Estimated by a model fitted to DFT

formula & space group & system & functional & remark & result \\
\hline
4H-SiC & - & Al_C–Sc_Si & surrogate HSE06 & shallow levels aren't counted & transition level ε(4+/3+) measured from the VBM 0.07 eV \\
monoclinic HfO2 & P21/c & As on Hf's site next to interstitial Hf & surrogate HSE06 & - & E_b for neutral pair from neutral constituents (> 0 is attractive) 4.96 eV \\
wurtzite GaN & - & Be_i–Ga_i & ML-estimated HSE06 & - & E_b for (Be_i–Ga_i) (q = +2) formed from Be_i (q = +2) + Ga_i (q = +1) + e⁻ (> 0 is attractive) 0.09 eV \\
baddeleyite (ZrO2) & - & Ba_Zr–S_O & ML-HSE06 & - & E_b for (Ba_Zr–S_O) (q = -2) formed from Ba_Zr (q = -2) + S_O (q = 0) (> 0 is attractive) 0.57 eV \\
HfZrO4 & Pc & Al_Hf–I_O, modeled as an ordered alloy & surrogate HSE06 & shallow levels aren't counted & transition level ε(7+/6+) measured from the VBM 0.31 eV \\
sapphire (Al2O3) & - & Br_O–Co_i & ML-predicted HSE06 & - & E_b for (Br_O–Co_i) (q = +1) formed from Br_O (q = +1) + Co_i (q = 0) (> 0 is attractive) 0.45 eV \\
diamond cubic Si & - & Cu_i–Si_i & estimated HSE06 & - & E_b for (Cu_i–Si_i) (q = 0) formed from Cu_i (q = 0) + Si_i (q = 0) (> 0 is attractive) 1.43 eV \\